Machine-learning estimates for known or invented materials (not first-principles results)

With ML-PBEsol, we obtain for the (001) face of SrCu7Sn2Ge3 (space group P21, no. 4) a surface energy of 0.8 J m-2.
Calculations on the (11-21) face of Pr2Zn6Ge3 (space group P-62m, no. 189) with ML-r2SCAN yield a surface energy of 1.0 J m-2.
With ML-r2SCAN, we obtain for the (112) face of Ca3Sc8Zn8Ga4 (space group Immm, no. 71) a surface energy of 1.2 J m-2.
With ML-r²SCAN+U, we obtain for the (100) face of Zn2FeO2(BO3) (space group Pbam, no. 55) a surface energy of 1.0 J m-2.